Estimated by a model fitted to DFT

According to estimated DFT-HSE06, the Cu_{i}-F_{O} complex in α-Al2O3 (remark: shallow levels aren't counted) has a transition level below conduction band (+4/+3) of 7.75 eV.
According to ML-DFT-HSE06, the Nb_{Ga}-Be_{Ga} complex in AsGa (remark: shallow levels aren't counted) has a transition level below conduction band (+1/0) of 0.7 eV.